Machine-learning estimates for possibly hypothetical materials (not simulated directly)

Task: estimate the ML-r2SCAN result for La2Al2Si in P42/mnm, tetragonal.
Answer: absorption of a small sphere in water (400 to 700 nm) 15.0 μm²/μm³